Learned estimates of DFT results for real and hypothetical materials (not calculations)

## amorphous P54Al46 oxide
ML-r2SCAN with HSE06's shift results
remark: a learned potential made the glass; this method failed a lab check
estimated Tauc optical gap: 7.16 eV

## interface between crystalline TiZrN₂ and a-SiO₂
ML-DFT-r2SCAN results
remark: a learned potential made the glass
ideal work of separation with unrelaxed surfaces: 1.14 J/m²

## Rb₂Cd₃Br₈ in C2/m
ML-r2SCAN+rVV10 results
hole mass: 5.3 mₑ

## NbRh₃ (100) (Pm-3m) deposited on InSe (0001) (P-6m2)
ML-r2SCAN+rVV10 with HSE06 band edges results
remark: this method failed a lab check
electron injection barrier: 0.49 eV

## HoSeS in Ama2
ML-optB86b-vdW results
formation energy: -1.76 eV atom⁻¹

## Ga2CdAl6Sb6Te3 in R3
ML-DFT-HSE06 results
estimated E_gap: 1.65 eV

## Ru (0001)/Ti₅Si₃ (10−10)
ML-r2SCAN+rVV10 results
remark: this method failed a lab check
W_sep: 5.01 J/m²

## Hf₂Ti₃Co₈In₃ in Pm-3m
ML-DFT-r2SCAN results
bulk modulus K: 154 GPa

## SrZrO₃ (100) (Pm-3m) deposited on Ca₄Bi₂O (001) (I4/mmm)
ML-r2SCAN+rVV10 with HSE06 band edges results
valence band offset ΔE_v (positive if lower in the substrate): -4.29 eV

## YGe₃N₄ (100) surface in Pm-3m
ML-RPBE results
N adsorption energy (RPBE): 1.09 eV

## InBi/InAlAs₂ (001) contact
ML-r2SCAN with HSE06 band edges results
remark: this method failed a lab check
electron injection barrier: 0.73 eV

## Te-Ge-Sb glass (17 at.% Ge and 12 at.% Sb, balance Te)
ML-r2SCAN+D3 results
remark: a learned potential made the glass
estimated bandgap without tail states: 0.91 eV

## DyMg₄O(AlO₃)₃ in Cm
ML-DFT-HSE06 results
remark: 4f levels left out
estimated E_gap: 5.68 eV

## K₂RhPbO₆ in P2₁/c
ML-DFT-r2SCAN results
hole mass: 4.1 mₑ

## CoPdSb2 in P-3m1, (11-20) surface
ML-DFT-r2SCAN results
work function: 4.71 eV

## CrPt5Sb in P4/mmm
ML-DFT-r2SCAN results
bulk modulus K: 199 GPa